Rough figures, taken from calculations and perturbed at random

## α-Al<sub>2</sub>O<sub>3</sub> (R-3c), complex formed by La incorporated on the Al sublattice and interstitial Cu
approximate HSE results
remark: the host may rearrange around La_Al–Cu_i(-1); the host may rearrange around Cu_i(-1)
pair binding energy ((La<sub>Al</sub>-Cu<sub>i</sub>)[−1] formed from La<sub>Al</sub>[0] + Cu<sub>i</sub>[−1], positive = bound): 0.69 eV

## wurtzite GaN, complex formed by Be incorporated on the Ga sublattice and Sc incorporated on the Ga sublattice
approximate HSE results
pair binding energy (neutral defects, positive = bound): 0.86 eV